Estimates for ideal, clean interfaces

According to estimated r²SCAN+rVV10, P63/mmc Ru(0001) on Im-3m Ta(110) has a work of separation per unit area of 5.83 J/m².
According to estimated r²SCAN+rVV10, P63mc CdS(0001)A on Fd-3m Ge(111) has a work of separation per unit area of 1.13 J/m².
At the estimated r²SCAN+rVV10 level, Pm-3m ZrRh3(111) on I4/mcm Mo5Si3(101) shows a work of separation per unit area of 4.75 J/m².
According to estimated r²SCAN+rVV10, P-3m1 SrMg2Sb2(0001) on P63/mmc MnTe(0001) has a work of separation per unit area of 0.48 J/m².
At the estimated r²SCAN+rVV10 level, P63/mmc Ti2AlC(0001) on I41/amd Sn(100) shows a work of separation per unit area of 3.28 J/m².
According to estimated r²SCAN+rVV10, I4/mcm Zr2Si(001) on P21/c ZrO2(11-1) (remark: this method failed a lab check: work of separation) has a work of separation per unit area of 2.48 J/m².
According to estimated r²SCAN+rVV10, Pm-3m Ni3Si(110) on Pnma LaYO3(100) (remark: this method failed a lab check: work of separation) has a work of separation per unit area of 2.2 J/m².
At the estimated r²SCAN+rVV10 level, Im-3m Li(110) on Cmc21 Zn2PN3(100) (remark: this method failed a lab check: work of separation) shows a work of separation per unit area of 1.61 J/m².
At the estimated r²SCAN+rVV10 level, Fm-3m Pt(110) on I4/mcm CoSn2(101) shows a work of separation per unit area of 3.47 J/m².
According to estimated r²SCAN+rVV10, P-62m NaO(10-10) on C2/m SrBi2O4(100) has a work of separation per unit area of 0.78 J/m².
At the estimated r²SCAN+rVV10 level, I-43d Cu15Si4(100) on Im-3m Cr(100) shows a work of separation per unit area of 3.14 J/m².
At the estimated r²SCAN+rVV10 level, Pm-3n V3Sb(100) on P63/mmc Hf(0001) shows a work of separation per unit area of 3.73 J/m².
According to estimated r²SCAN+rVV10, Pm-3m TmTl(100) on I4/mmm TaNi2(110) has a work of separation per unit area of 3.34 J/m².
According to estimated r²SCAN+rVV10, Pa-3 PdAs2(100) on Pm-3m PrCd(100) has a work of separation per unit area of 2.77 J/m².
According to estimated r²SCAN+rVV10, I4/mcm Hf2Ge(101) on R-3m Bi(01-15) has a work of separation per unit area of 1.68 J/m².
At the estimated r²SCAN+rVV10 level, Pm-3m PbTiO3(100) on F-43m AlP(100) shows a work of separation per unit area of 1.97 J/m².
At the estimated r²SCAN+rVV10 level, P42/nmc ZrO2(001) on I-42d MgGeP2(001) shows a work of separation per unit area of 1.22 J/m².
At the estimated r²SCAN+rVV10 level, P63mc PbI2(0001) on P63mc BeO(10-10) shows a work of separation per unit area of 0.26 J/m².
According to estimated r²SCAN+rVV10, R-3m Ti8C5(01-15) on P63/mmc Ti2GaN(0001) has a work of separation per unit area of 3.92 J/m².
At the estimated r²SCAN+rVV10 level, Cu(001) on top of V-terminated SrVO3(001) (cubic perovskite type) (remark: this method has passed no lab check, and failed one on pairs that react) shows an interface separation energy of 1.39 J/m².
According to estimated r²SCAN+rVV10, C2/m Ga2O3(100) on Cmm2 V2MoO8(010) has a work of separation per unit area of 0.95 J/m².
According to estimated r²SCAN+rVV10, Pnma Ir2Si(001) on Im-3m K(100) has a work of separation per unit area of 1.46 J/m².
According to estimated r²SCAN+rVV10, Re(0001) on top of IrO2(101) (rutile type) (remark: this method has passed no lab check, and failed one on pairs that react) has an interface separation energy of 3.98 J/m².
At the estimated r²SCAN+rVV10 level, Fd-3m SrPd2(100) on Fm-3m Xe(100) (remark: this method failed a lab check: work of separation) shows a work of separation per unit area of 0.29 J/m².
According to estimated r²SCAN+rVV10, Fm-3m Ir(100) on Pm-3m ThRh3(100) has a work of separation per unit area of 5.34 J/m².
According to estimated r²SCAN+rVV10, Pbcn Rh2S3(010) on Pca21 HfO2(110) has a work of separation per unit area of 1.23 J/m².
At the estimated r²SCAN+rVV10 level, Pa-3 PdAs2(110) on C2/m Ni3Sn4(001) shows a work of separation per unit area of 1.7 J/m².
According to estimated r²SCAN+rVV10, CoAl(110) on top of C(0001) (graphite structure) (remark: this method failed its lab check) has an interface separation energy of 0.31 J/m².
At the estimated r²SCAN+rVV10 level, K(110) on top of Al2O3(11−20) (corundum structure) (remark: this method failed a lab check: a work of adhesion's change between two substrates) shows an interface separation energy of 0.72 J/m².
According to estimated r²SCAN+rVV10, P63/mmc Sc2O2S(0001) on Fm-3m Li3Sb(111) has a work of separation per unit area of 0.74 J/m².
According to estimated r²SCAN+rVV10, P-3m1 PtTe2(0001) on I4/mmm SnF4(001) (remark: this method failed a lab check: work of separation) has a work of separation per unit area of 0.24 J/m².
At the estimated r²SCAN+rVV10 level, Pm-3m VIr3(110) on Pm-3m HfIr3(111) shows a work of separation per unit area of 4.88 J/m².